Estimates, from a fitted model

# ML-estimated Debye temperature [kelvin]; ML-estimated highest phonon frequency [cm⁻¹]; ML-estimated formation enthalpy [eV per atom]
CsBeSnNbN$_{4}$, 389, 930, -0.69
SrCu$_{2}$P$_{2}$, 337, 310, -0.66
HfIrGe, 288, 260, -0.92
LuMo$_{6}$Sn$_{6}$, 357, 290, -0.14
Ba$_{0.17}$Sr$_{0.68}$Ir$_{4}$As$_{12}$, 303, 290, -0.51
Sr$_{2}$Zn$_{2}$FeAs$_{2}$O$_{2}$, 257, 440, -1.49
Y$_{6}$CdTe$_{2}$, 236, 180, -0.84
Heusler FeNi$_{2}$Sn, 272, 210, -0.19
MnVFeSn, 374, 290, -0.10
RbCuSe5, 162, 270, -0.39
Ba$_{0.85}$Ir$_{1.64}$Ni$_{2.36}$As$_{12}$, 311, 300, -0.42
ZrTaNb, 195, 230, -0.05
LiCeSb2, 222, 280, -0.98
CePtGa$_{3.5}$Zn$_{0.5}$, 271, 250, -0.71
F$\bar{4}$3m SrCrCuSe$_{3}$, 236, 260, -1.10
sodium trifluoroberyllate, 419, 890, -3.38
EuBi$_{5}$, 114, 110, -0.38
HfSnRu, 278, 230, -0.64
YF$_{2}$Mg, 449, 440, -3.08
Re$_{0.7}$Mo$_{0.3}$, 357, 220, 0.03
In$_{4}$Ni, 209, 200, -0.14
MgSbPd0.5Au0.75, 206, 230, -0.49
Ba$_{9}$Co$_{6}$Rh$_{4}$O$_{24}$, 312, 660, -2.02
LaCu$_{0.4}$Te$_{1.9}$Se$_{0.1}$, 212, 190, -1.41